Estimated by a model fitted to DFT

Compound  Functional  Remark  Work of separation [J m-2]
Sc₅Si₃(0001) on top of BaAgP(0001)  ML-predicted r2SCAN+rVV10  this method failed a lab check: work of separation  1.7
Y₂C(0001) on top of Ag₃Sn(021)  ML-predicted r2SCAN+rVV10  -  2.3
Pbam Ru5Si3(010) on Pnma GdScO3(100)  ML-predicted r2SCAN+rVV10  this method failed a lab check: work of separation  2.2
Pm-3m HfIr3(111) on P3121 GeO2(10-10)  ML-predicted r2SCAN+rVV10  this method failed a lab check: work of separation  3.6
Ce(001) on ZnF2(110) (rutile structure)  ML-predicted r2SCAN+rVV10  this method failed a lab check: a work of adhesion's change between two substrates  1.7
V₃B₄(001) on top of Ni₃Ge(111)  ML-predicted r2SCAN+rVV10  -  4.3
In(001) on top of Ag₂BaSnSe₄(001)  ML-predicted r2SCAN+rVV10  this method failed a lab check: work of separation  0.5
Cu₃Au(100) on top of LaGa₂(101̄2)  ML-predicted r2SCAN+rVV10  -  2.6